Be(0001) on top of HfN(110) (rock salt structure) | ML-r²SCAN+rVV10 (remark: this method failed a lab check) | contact angle: 55 °
SnLa5In4 [P4/mmm] | ML-r2SCAN | optical absorption per unit volume of a small spherical particle in water between 400 and 700 nm: 18 μm²/μm³